Machine-learning estimates, not calculations

When the C-Cl pair (C_i–Cl_i) in 4H-SiC is calculated with ML-predicted HSE06 hybrid DFT (remark: shallow levels aren't counted), the transition level below conduction band (0/-1) is 0.78 eV.
We ran ML-HSE06 hybrid DFT on the As-N pair (As_Hf–N_O) in HfO2 in Pca2_1 (remark: shallow levels aren't counted) and found that its transition level above valence band (-4/-8) is 5.99 eV.
When the C-F pair (C_N–F_i) in alpha-GaN is calculated with ML-estimated HSE06 hybrid DFT (remark: shallow levels aren't counted), the transition level above valence band (0/-1) is 1.82 eV.
When the As-Ba pair (As_Ga–Ba_Ga) in zinc-blende GaAs in F-43m is calculated with estimated HSE06 hybrid DFT, the binding energy (positive if they attract) (Fermi level at mid-gap) is 0.72 eV.
When C on O's site next to Te on O's site in α-Al2O3 in R-3c is calculated with ML-predicted HSE06 hybrid DFT (remark: shallow levels aren't counted), the transition level above valence band (+2/0) is 3.21 eV.
When the Ga-Sc pair (Ga_N–Sc_Al) in wurtzite AlN is calculated with ML-predicted HSE06 hybrid DFT (remark: shallow levels aren't counted), the transition level above valence band (0/-1) is 3.51 eV.
We ran ML-HSE06 hybrid DFT on the I-H pair (I_O–H_i) in rutile GeO2 in P4_2/mnm and found that its binding energy (positive if they attract) (I_O(+1) + H_i(+1) + 2 e⁻ → I_O–H_i(0)) is -0.12 eV.
When the Si-vacancy pair (Si_Zn–V_Ga) in InGaZnO4 in P2/m (an ordered alloy) is calculated with estimated HSE06 hybrid DFT, the binding energy (positive if they attract) (Si_Zn(+2) + v_Ga(0) → Si_Zn–v_Ga(+2)) is 0.64 eV.
We ran ML-HSE06 hybrid DFT on the N-Cu pair (N_Si–Cu_i) in zinc-blende SiGe (an ordered alloy) and found that its binding energy (positive if they attract) (N_Si(-1) + Cu_i(+1) → N_Si–Cu_i(0)) is 1.28 eV.
When substitutional Al neighboring vanadium at an interstitial site in diamond cubic Si in Fd-3m is calculated with ML-predicted HSE06 hybrid DFT, the binding energy (positive if they attract) (Fermi level at the valence band's top) is 1.19 eV.
When B interstitial migration in rock-salt ZrN in Fm-3m is calculated with surrogate r2SCAN meta-GGA, the migration barrier is 1.75 eV.
When Ta on B's site next to interstitial H in h-BN in P63/mmc is calculated with ML-predicted HSE06 hybrid DFT (remark: shallow levels aren't counted), the transition level above valence band (+3/+1) is 0.64 eV.
When Si on Al's site next to Zr on Al's site in zinc-blende AlAs in F-43m is calculated with ML-estimated HSE06 hybrid DFT (remark: shallow levels aren't counted), the transition level below conduction band (+2/+1) is 0.66 eV.
When Ba on Zr's site next to Cu on Zr's site in HfZrO4 in Pc (an ordered alloy) is calculated with estimated HSE06 hybrid DFT, the binding energy (positive if they attract) (Ba_Zr(-2) + Cu_Zr(-2) → Ba_Zr–Cu_Zr(-4)) is 0.04 eV.
When the Sn-C pair (Sn_Si–C_i) in quartz (SiO2) in P3_221 is calculated with estimated HSE06 hybrid DFT (remark: shallow levels aren't counted), the transition level above valence band (0/-1) is 5.18 eV.
When Au interstitial migration in diamond-cubic Ge in Fd-3m (+1 charge state) is calculated with estimated HSE06 hybrid DFT, the migration barrier is 0.17 eV.
We ran estimated HSE06 hybrid DFT on the Mo-C pair (Mo_W–C_i) in 2H-WS2 (remark: shallow levels aren't counted) and found that its transition level above valence band (0/-1) is 1.3 eV.
When the Al-Se pair (Al_Si–Se_N) in sinoite (Si2N2O) is calculated with surrogate HSE06 hybrid DFT, the binding energy (positive if they attract) (between neutral defects) is 5.59 eV.
We ran estimated HSE06 hybrid DFT on V_O-mediated S_O diffusion in zircon-type ZrSiO4 in I4_1/amd (+2 charge state) and found that its migration barrier is 2.46 eV.
When the vacancy-Cr pair (V_Te–Cr_i) in sphalerite ZnTe is calculated with ML-estimated HSE06 hybrid DFT, the binding energy (positive if they attract) (between neutral defects) is 0.8 eV.
We ran estimated HSE06 hybrid DFT on the I-W pair (I_O–W_In) in bixbyite In2O3 (remark: shallow levels aren't counted) and found that its transition level above valence band (+3/+2) is 2.25 eV.
We ran ML-estimated HSE06 hybrid DFT on Ga on La's site next to Sr on La's site in rhombohedral LaAlO3 in R-3c and found that its binding energy (positive if they attract) (Ga_La(+2) + Sr_La(0) → Ga_La–Sr_La(+2)) is 0.46 eV.